Estimates for ideal, clean interfaces

rhombohedral trifluoride-structured AlF$_3$(01$\bar{1}$2)–Tl(0001) interface; ML-predicted r²SCAN+rVV10 (remark: this method failed a lab check: a work of adhesion's change between two substrates); separation work: 0.31 J m⁻²
PaAs(100)/PdCu$_3$(100) stack; ML-predicted r²SCAN+rVV10; ideal work of separation (W$_{sep}$): 2.88 J m⁻²